Surrogate-model predictions

1. AlGaAs2(100) [zincblende (110)] covered by Mo(110): surrogate r2SCAN+rVV10 (remark: this method failed a lab check: work of separation) ideal work of separation (W_sep) 2.68 J/m²
2. ThN(111) covered by NiSi2(111): surrogate r2SCAN+rVV10 ideal work of separation (W_sep) 3.91 J/m²
3. I4/mcm Hf2Si(211) on Fm-3m HoS(100): surrogate r2SCAN+rVV10 ideal work of separation (W_sep) 1.73 J/m²
4. Fm-3m ScS(100) on P63/mcm Ta5N6(0001): surrogate r2SCAN+rVV10 ideal work of separation (W_sep) 1.39 J/m²
5. rhombohedral Ga2O3(0001) covered by CaCd2As2(0001): surrogate r2SCAN+rVV10 ideal work of separation (W_sep) 1.05 J/m²
6. GeAsSe(001) covered by Mo3Ge(100): surrogate r2SCAN+rVV10 (remark: this method failed a lab check: work of separation) ideal work of separation (W_sep) 2.29 J/m²
7. SbI3(01-12) covered by Rh(110): surrogate r2SCAN+rVV10 (remark: this method failed a lab check: work of separation) ideal work of separation (W_sep) 2.05 J/m²
8. tetragonal HfO2(001) covered by SrHfO3(010): surrogate r2SCAN+rVV10 ideal work of separation (W_sep) 1.93 J/m²